Compound & Space group & System & Functional & Remark & Trap level E$_t$ − E$_v$ (0/1-) [eV] \\
\hline
zirconium triselenide (ZrSe$_3$) & P2$_1$/m & P$_{Se}$ & ML-HSE & further charges may be stable & 0.5 \\
CdAu$_2$SnSe$_4$ & C2/c & Cd$_{Au}$ & ML-DD-RSH-CAM & further charges may be stable & 1.4 \\
germanium dioxide (GeO$_2$) & P4$_2$/mnm & As$_{O}$ & ML-r2SCAN with HSE06 band edges & further charges may be stable & 2.9 \\
wurtz-stannite Cu$_2$MgSiS$_4$ & - & Al$_{Si}$ & ML-HSE & further charges may be stable & 0.2 \\
Ag$_2$Al$_2$TeS$_3$ & C2 & V$_{S}$ & ML-DD-RSH-CAM & further charges may be stable & 2.6 \\
SrCa$_5$O$_6$ & C2/m & Na$_{Ca}$ & ML-r2SCAN with HSE06 band edges & further charges may be stable & 0.9 \\
YB3O6 & Ibam & Ta on Y's site & ML-HSE & further charges may be stable & 5.9 \\
yttrium tantalate (YTaO$_4$) & P2/c & vanadium substituting for tantalum & ML-HSE & further charges may be stable & 3.0 \\